Y25Te5Se12S8 [P41]; ML-r2SCAN; estimated band gap: 0.00 eV
monoclinic RuCuPbS₅ [C2/c, no. 15]; ML-r2SCAN+U; formation energy: -0.32 eV per atom